Mn3AlCu7Ni3 (P4mm) by ML-r2SCAN -> predicted band gap 0.00 eV
amorphous Si83Al17 oxynitride with 50% N by ML-r²SCAN+rVV10 (remark: a learned potential made the glass) -> elastic modulus 170 GPa
Ba2ZrTa2C17(001) slab (P4mm) by ML-r2SCAN -> electron work function 2.21 eV
interface between PtZn and a-HfSiO4 by ML-r2SCAN (remark: a learned potential made the glass) -> work of separation with slabs frozen at the interface geometry 0.81 J m⁻²
Pd2TiAl(110) slab (Fm-3m) by ML-r2SCAN -> adsorption energy of CO calculated with the r²SCAN functional -2.10 eV
Fd-3m Si(110) on Fm-3m YN(100) by ML-r²SCAN+rVV10 with HSE06 band edges -> band offset VBM(Si) − VBM(YN) 0.71 eV
K2SnSe2 (P21/c), I(Se) by an ML model of the study of a defect (r²SCAN+rVV10, against HSE06's band edges) (remark: further charges may be stable) -> defect formation energy at mid-gap under the most favorable growth conditions 1.04 eV
RuAl on GaP(110) by ML-r2SCAN -> γ_int 0.87 J m⁻²
InGa3N4 (Cm), Mg on Ga's site by an ML model of the study of a defect (r²SCAN, against HSE06's band edges) (remark: further charges may be stable) -> defect formation energy at mid-gap under the most favorable growth conditions 0.74 eV
CaY2O4 (Fd-3m), Y(Ca) by ML-DD-RSH-CAM (remark: further charges may be stable) -> ε(+/0) − Ev 6.88 eV
interface between CoZr and a-HfSiO4 by ML-r2SCAN (remark: a learned potential made the glass; this method failed a lab check) -> Φm,eff 3.87 eV
In0.5625Ga0.4375As0.875Sb0.125/Al0.4375Ga0.5625As on InP(001) by ML-HSE06 + spin-orbit coupling (remark: this method failed a lab check) -> band offset CBM(Al0.4375Ga0.5625As) − CBM(In0.5625Ga0.4375As0.875Sb0.125) 0.66 eV
Zn2SnO4 (Cmmm), Br on O's site, in the growth that favours it most by ML-r²SCAN with HSE06 band edges (remark: further charges may be stable) -> E_form (EF at midgap) 0.77 eV
MgTi4Co5(0001) slab (R-3m) by ML-r2SCAN -> DFT-r2SCAN adsorption energy of atomic hydrogen -0.75 eV
amorphous Ge28Ga5Te67 by ML-r²SCAN+D3 (remark: a learned potential made the glass) -> form. energy 0.03 eV per atom
N6S5 (C2/c), interstitial H by an ML model of the study of a defect (r²SCAN+rVV10, against HSE06's band edges) (remark: further charges may be stable) -> defect formation energy at mid-gap under the most favorable growth conditions 0.74 eV
CsLaSnS3(010) slab (Cmcm) by ML-r2SCAN -> DFT-r2SCAN adsorption energy of atomic fluorine 0.27 eV
HfZrAl2Ga2Cu (P4mm) by ML-r2SCAN -> formation enthalpy -0.48 eV per atom
a-SiO2-MgO (46 mol% MgO, balance SiO2) by ML-r2SCAN (remark: a learned potential made the glass) -> form. energy -2.92 eV per atom
Pb6B10O21(001) slab (P-1) by ML-r2SCAN -> ionisation energy 5.49 eV
Zn2Be8OTe9 (P1), H(i) by an ML model of the study of a defect (r²SCAN+rVV10, against HSE06's band edges) (remark: further charges may be stable) -> defect formation energy at mid-gap under the most favorable growth conditions 1.25 eV
HfTi2N2 (Immm), v(N)⁰, N-rich limit by ML-r2SCAN -> formation enthalpy 4.26 eV
monolayer α-In2Se3 (octahedral In down) on Sb(01-12) by ML-r²SCAN+rVV10 with HSE06 band edges (remark: this method failed a lab check) -> n-type Schottky barrier -0.41 eV
interface between largely disordered AgZn and a-ZrO2 by ML-r2SCAN (remark: a learned potential made the glass; this method failed a lab check) -> Φm,eff 3.93 eV
Ba9Th6Se10 (P-3m1) by ML-r²SCAN+rVV10 -> compression modulus 40.8 GPa
RbSr2RuO5 (Cc), at 300 K by ML-r²SCAN+U -> κL (isotopically pure) 2.04 W/m-K
Pt2Al3 (P-3m1), v(Pt)⁰, Pt-rich limit by ML-r2SCAN -> formation enthalpy 3.13 eV
Cu6Si2Sn3TeS12 (P1) by ML-r²SCAN+rVV10 -> isotropic average of the lattice thermal conductivity tensor at 300 K without isotopic disorder (phonon Boltzmann equation, r2SCAN meta-GGA) 3.6 W/m-K
Ag2GaAlO4 (P-3m1), H(i) by ML-HSE06 (remark: further charges may be stable) -> ε(+/0) − Ev 2.28 eV
silicon disulfide (P21/c), Al(Si) by ML-r²SCAN with HSE06 band edges (remark: further charges may be stable) -> ε(+/0) − Ev 0.50 eV
a-SiO2/a-HfO2 (oxide layer: 50% Mg + 50% Mo) by ML-r2SCAN (remark: a learned potential made the glass; this method failed a lab check; the HfO2 is largely crystalline) -> threshold-voltage change (ΔVTH) -0.234 V
a-La2O3-Al2O3-SiO2 (27.6 mol% SiO2 and 25.9 mol% Al2O3, balance La2O3) by ML-r2SCAN (remark: a learned potential made the glass) -> predicted gap with tail states 4.24 eV